CaAlGa4 (Pbca); ML-r2SCAN; formation energy: -0.26 eV per atom
PtLi2S2 (Immm); ML-r2SCAN+rVV10; formation energy: -1.05 eV per atom
NaLiCu2P2S8 (I4/mcm); ML-r2SCAN; formation energy: -0.57 eV per atom
AcCs3As2O6 (P-3m1); ML-r2SCAN; formation energy: -2.16 eV per atom
Zn2SiS2 (Cm); ML-r2SCAN; formation energy: -0.68 eV per atom
HfIn7O12 (R-3); ML-r2SCAN+rVV10; formation energy: -2.08 eV per atom
TaMgCoO3 (Imm2); ML-r2SCAN+rVV10; formation energy: -2.26 eV per atom
Sn3Au2Sr2 (Cmcm); ML-r2SCAN; formation energy: -0.62 eV per atom
Rb3SbSeS3 (R3c); ML-r2SCAN; formation energy: -1.06 eV per atom
HfSc2Ti4Ni4Rh (C222); ML-r2SCAN; formation energy: -0.44 eV per atom
Pd5BaSi12 (C2/m); ML-r2SCAN; formation energy: -0.29 eV per atom
Pr2NCl (P63/mmc); ML-r2SCAN; formation energy: -1.76 eV per atom
SrTaTi2O8 (P-3m1); ML-r2SCAN+U; formation energy: -3.05 eV per atom
Fe2MgGeN4 (R-3m); ML-r2SCAN; formation energy: -0.26 eV per atom
Ni2Er4TeN3 (P-31m); ML-r2SCAN; formation energy: -1.37 eV per atom
ReTiCaO6 (P-3); ML-r2SCAN; formation energy: -2.65 eV per atom